Values estimated by a neural network for possibly hypothetical materials (not first-principles results)

* Fe$_3$Zn/a-HfSiO$_4$: ML-DFT-r2SCAN (remark: a learned potential made the glass; this method failed a lab check) WF_eff 4.2 eV